ML estimates.

IrAg3 [P4/nmm] by ML-DFT-r2SCAN => resistivity times mean free path along worst axis 18 ×10⁻¹⁶ Ω m²
Ba4RhS2 [Cmcm] by ML-r²SCAN+rVV10 => resistivity times mean free path along worst axis 277 ×10⁻¹⁶ Ω m²
PrZr6S8 [R-3] by ML-DFT-r2SCAN => resistivity times mean free path along worst axis 55 ×10⁻¹⁶ Ω m²
MgGa2Ni4B2W8 [P-4m2] by ML-DFT-r2SCAN => resistivity times mean free path along worst axis 60 ×10⁻¹⁶ Ω m²